Surrogate-model predictions

ML-HSE06 predicts that a nearest-neighbor pair of a V_Y vacancy and a lithium atom occupying an yttrium site in bixbyite Y2O3 (remark: shallow levels aren't counted) has a transition level above valence band (-3/-4) of 2.56 eV.
ML-estimated HSE06 predicts that the Be_Si-O_Si complex in α-quartz SiO2 (remark: shallow levels aren't counted) has a transition level above valence band (+2/+1) of 0.19 eV.
ML-predicted HSE06 gives the La_Hf substitutional defect as a nearest neighbour of an empty Zr lattice site in Hf0.5Zr0.5O2 in hafnia's polar orthorhombic form, with Hf and Zr in alternate (001) planes (remark: shallow levels aren't counted) a -1/-2 ionization level above the VBM of 1.87 eV.
surrogate HSE06 gives interstitial N next to interstitial Na in wurtzite BeO (P63mc) (remark: shallow levels aren't counted) a transition level above valence band (+2/+1) of 1.86 eV.